ML-r2SCAN+rVV10 predicts that Ag3SrS3 (P63/m, no. 176) has a R at λ = 550 nm of 11.1 %.

ML-DFT-r2SCAN gives Lu6WBi2 (P-62m) a R at λ = 550 nm of 47.6 %.

ML-DFT-r2SCAN predicts that TiGa2PtCa (Imm2, no. 44) has a R at λ = 550 nm of 54.3 %.

ML-DFT-r2SCAN predicts that Ni4GaZn7Al2 (Pm, no. 6) has a R at λ = 550 nm of 53.5 %.

ML-DFT-r2SCAN predicts that Sn19Mn18Sc3 (P6/mmm, no. 191) has a R at λ = 550 nm of 54.6 %.

ML-DFT-r2SCAN gives NiCo2Fe2Ga5Y (R-3m, no. 166) a R at λ = 550 nm of 50.4 %.

ML-DFT-r2SCAN predicts that CuPt8Sr3 (R3m, no. 160) has a R at λ = 550 nm of 57.3 %.

ML-DFT-r2SCAN predicts that Ca3Al5GaSiSnS (P-6, no. 174) has a R at λ = 550 nm of 55.5 %.

ML-DFT-r2SCAN predicts that CaSc2Sn9 (P4/mmm) has a R at λ = 550 nm of 75.1 %.

ML-DFT-r2SCAN gives Rh4Ga3Mg (P4/mmm) a R at λ = 550 nm of 48.9 %.

ML-DFT-r2SCAN predicts that Rh6CaSi6 (Immm, no. 71) has a R at λ = 550 nm of 48.7 %.

ML-DFT-r2SCAN predicts that Pd10Ag3Al8Sc11 (Cmmm, no. 65) has a R at λ = 550 nm of 51.8 %.

ML-DFT-r2SCAN gives SnGa3Rh4La2 (P-4m2, no. 115) a R at λ = 550 nm of 53.9 %.

ML-DFT-r2SCAN gives TiBaSe3 (P63/mmc, no. 194) a R at λ = 550 nm of 29.0 %.

ML-DFT-r2SCAN predicts that Sn2Hf5C3 (R-3m, no. 166) has a R at λ = 550 nm of 49.0 %.

ML-DFT-r2SCAN gives BiAg5Zn2 (C2/m) a R at λ = 550 nm of 70.8 %.

ML-DFT-r2SCAN gives Ni2Ga3Ge (P-6m2, no. 187) a R at λ = 550 nm of 53.6 %.

ML-DFT-r2SCAN predicts that Au2Pt4InZn10Mg14 (Pm, no. 6) has a R at λ = 550 nm of 75.6 %.

ML-DFT-r2SCAN predicts that Y2Pd9Zn (P4/mmm) has a R at λ = 550 nm of 51.8 %.

ML-DFT-r2SCAN gives Ni2SrCaAs4 (Amm2, no. 38) a R at λ = 550 nm of 43.8 %.

ML-DFT-r2SCAN predicts that GaMnRu2Nb4 (R-3m, no. 166) has a R at λ = 550 nm of 59.3 %.

ML-DFT-r2SCAN predicts that AgPbIn2 (P4/mmm) has a R at λ = 550 nm of 83.1 %.

ML-DFT-r2SCAN predicts that AlMg2Sc (P4/mmm, no. 123) has a R at λ = 550 nm of 55.4 %.

ML-r2SCAN+rVV10 gives Bi3Ag2Ca3 (Cmcm, no. 63) a R at λ = 550 nm of 45.5 %.

ML-DFT-r2SCAN predicts that Au2CoCa2 (C2/m, no. 12) has a R at λ = 550 nm of 55.3 %.

ML-DFT-r2SCAN predicts that Au2Ir2Ga2Y3Sr3 (P4/mmm, no. 123) has a R at λ = 550 nm of 48.3 %.

ML-DFT-r2SCAN gives AgZnScLa (P4mm, no. 99) a R at λ = 550 nm of 55.1 %.

ML-DFT-r2SCAN gives Zr5HgAg4 (P4/mmm) a R at λ = 550 nm of 49.0 %.

ML-DFT-r2SCAN gives Pd7Al2Mn4 (C2, no. 5) a R at λ = 550 nm of 56.1 %.

ML-r2SCAN+rVV10 gives BiPb2Si4 (Pbam, no. 55) a R at λ = 550 nm of 51.5 %.

ML-DFT-r2SCAN gives GaAlPt5 (P4/mmm, no. 123) a R at λ = 550 nm of 60.9 %.

ML-r2SCAN+rVV10 gives YbCa2Te3 (P-3m1, no. 164) a R at λ = 550 nm of 21.4 %.